Machine-learning estimates, not calculations

Formula	Theory	Remark	Work of interfacial separation [J/m²]
R-3m Ti8C5(01-12) on Pm-3m Na3OCl(100)	ML-predicted r2SCAN+rVV10	this method failed a lab check: work of separation	2.05
P63mc ZnO(11-20) on P-4m2 AlGaAs2(100) [zincblende (110)]	ML-predicted r2SCAN+rVV10	-	1.31
I-4 BAsO4(100) on R-3m CaCN2(01-12)	ML-predicted r2SCAN+rVV10	-	0.48
cubic La(111)/tetragonal HfO2(101) interface	ML-predicted r2SCAN+rVV10	this method failed a lab check: work of separation	1.77